Surrogate-model predictions

{"formula": "β-Ga2O3", "case": "F at an interstitial site adjacent to substitutional Na on the Ga site", "xc": "ML-estimated HSE06", "remark": "shallow levels aren't counted", "-1/-2 thermodynamic level (from VBM) [eV]": 1.86}
{"formula": "cubic BAs", "sg": "F-43m", "case": "Cu on B's site next to Nb on B's site", "xc": "ML-HSE06", "binding energy when E_F lies at the valence band's top [eV]": 0.43}